Q: What does ML-r²SCAN+rVV10 give for P4/mmm MnPd(110) on R-3m PtCoO2(01-12), fit 2 (remark: this method failed a lab check)?
A: The W_sep is 2.52 J m⁻².

Q: What does ML-r²SCAN with HSE06 band edges give for ScIn3 on c-BN(110) (remark: this method failed a lab check)?
A: The n-type SBH is 2.46 eV.

Q: What does ML-r²SCAN give for the (110) facet of NiAs2O6 [P4_2/mnm]?
A: The ionization energy is 7.46 eV.

Q: What does ML-r²SCAN+rVV10 give for I4/mmm Ba4As2O(001) on R-3m Ge4As2Te7(0001) (remark: this method failed a lab check)?
A: The W_sep is 0.49 J m⁻².

Task: estimate the ML-r²SCAN+rVV10 result for Si4SbAs7 [Pmc21].
Answer: shear modulus μ 25.0 GPa

Task: estimate the ML-r²SCAN result for CdGaAsTe [R3m].
Answer: estimated band gap 0.00 eV

Q: What does ML-r²SCAN give for the vanadium gold boride VAuB [Cmcm]?
A: The shear modulus μ is 86 GPa.

Task: estimate the ML-r²SCAN result for the a-SiO2/a-HfO2 heterostructure with a ternary oxide interlayer of 75 cation% Ho and 25 cation% Dy (remark: a learned potential made the glass; this method failed a lab check; the HfO2 is largely crystalline).
Answer: V_t shift -0.352 V

Task: estimate the ML-r²SCAN result for the a-ZrO2/crystalline Ni3Al interface (remark: a learned potential made the glass).
Answer: unrelaxed W_sep 1.83 J m⁻²

Q: What does ML-r²SCAN, quasi-harmonic to first order give for K2Si5As2P2 [P-1]?
A: The r²SCAN orientation-averaged coefficient of linear thermal expansion at room temperature is 13.7 ppm/K.

Task: estimate the ML-r²SCAN on a learned potential's paths result for tungsten vacancy diffusion in CsZn3P3WO14 [R-3m] (ion charge: 2, path: the easiest).
Answer: diffusion barrier 2.69 eV

Task: estimate the ML-r²SCAN+rVV10 result for amorphous Mo48Hf29Ge23 oxide (remark: a learned potential made the glass).
Answer: mass density ρ_m 5.52 g/cc

Q: What does ML-r²SCAN give for RbCa2(BO3)Cl2 [C2/c] (remark: without LO-TO splitting)?
A: The highest-frequency Γ mode without LO–TO splitting is 1367 1/cm.

Task: estimate the ML-r²SCAN result for the Sb impurity in Cu at T = 750 K.
Answer: ΔG_seg at grain boundaries -0.71 eV

Task: estimate the ML-HSE result for C2H8Ag2ClN5O3S2 [P-1].
Answer: estimated band gap 4.09 eV

Task: estimate the ML-RPBE result for the (010) facet of Sc-Fe-Ga compound Sc2Fe3Ga4 [Cmce].
Answer: RPBE adsorption energy of NH2 -0.62 eV

Q: What does ML-r²SCAN give for the (001) facet of As2O(CN2) [Pccn] (from the bulk band edges)?
A: The ionization energy is 5.95 eV.

Q: What does ML-r²SCAN+rVV10 with HSE06 band edges give for monolayer ZrS2 on Hf(0001) (remark: this method failed a lab check)?
A: The n-type SBH is 0.61 eV.

Q: What does ML-r²SCAN give for Al7GaP8C16 [P6_3/m]?
A: The CBM effective mass is 0.50 m₀.

Q: What does ML-r²SCAN give for Pd and Fe on each other's sites in palladium iron rhodium sulfide PdFeRh4S8 [F-43m] (charge: 0)?
A: The E_f (close antisite pair) is 0.25 eV.

Task: estimate the ML-r²SCAN+U and PBEsol+U result for FeYO2F2 [C2/c].
Answer: ε_∞ 4.29

Q: What does ML-r²SCAN give for the Ca-Zn compound CaZn [Cmcm]?
A: The direction-averaged coefficient of linear thermal expansion (CLTE) at room temperature is 20.1 ppm/K.

Q: What does ML-r²SCAN+rVV10 give for RuAl(110)/1L HfS2?
A: The unrelaxed work of adhesion is 1.61 J m⁻².

Task: estimate the ML-r²SCAN result for a dilute Pt solute in manganese [P6_3/mmc].
Answer: heat of solution with respect to the pure elemental solute -1.24 eV